Cs1 S2 Yb1 in P6_3/mmc, #194, (11-28) facet
functional: ML-r²SCAN+rVV10
γ_surf: 0.56 J/m²

AlPaO4 in C2/m, (40-1) surface
functional: ML-r2SCAN meta-GGA
γ_surf: 0.90 J/m²